Estimated by a model fitted to DFT

surrogate r2SCAN+rVV10 run on Immm Rb2PtS2(011) on R-3m CsICl2(01-12) finished: work of separation per unit area = 0.33 J/m2
surrogate r2SCAN+rVV10 run on cubic Cr(100)/tetragonal GeO2(100) (remark: this method failed a lab check: work of separation) finished: work of separation per unit area = 4.04 J/m2
surrogate r2SCAN+rVV10 run on tetragonal PbBrF(001)/cubic InSb(100) finished: work of separation per unit area = 0.22 J/m2
surrogate r2SCAN+rVV10 run on tetragonal Sn(101)/tetragonal Cu2CdSnS4(103) (remark: this method failed a lab check: work of separation) finished: work of separation per unit area = 0.92 J/m2
surrogate r2SCAN+rVV10 run on rhombohedral CaCN2(01-12)/orthorhombic Ba2ZnBi2(011) finished: work of separation per unit area = 0.4 J/m2
surrogate r2SCAN+rVV10 run on rhombohedral Pt3Te4(0001)/hexagonal SrIn2P2(0001) (remark: this method failed a lab check: work of separation) finished: work of separation per unit area = 1.41 J/m2
surrogate r2SCAN+rVV10 run on cubic Mo3Ge(110)/cubic Na(100) finished: work of separation per unit area = 1.58 J/m2
surrogate r2SCAN+rVV10 run on Ir(111)/NbB(111) stack (remark: this method has passed no lab check, and failed one on pairs that react) finished: interface separation energy = 5.19 J/m2
surrogate r2SCAN+rVV10 run on tetragonal In(101)/hexagonal BaAgSb(0001) (remark: this method failed a lab check: work of separation) finished: work of separation per unit area = 0.82 J/m2
surrogate r2SCAN+rVV10 run on cubic FeNi3(110)/cubic Cr3Si(110) finished: work of separation per unit area = 6.11 J/m2
surrogate r2SCAN+rVV10 run on cubic LaRu2(111)/orthorhombic Pd3Te2(010) finished: work of separation per unit area = 2.63 J/m2
surrogate r2SCAN+rVV10 run on hexagonal AlTi4N3(0001)/cubic NiSi2(111) finished: work of separation per unit area = 4.18 J/m2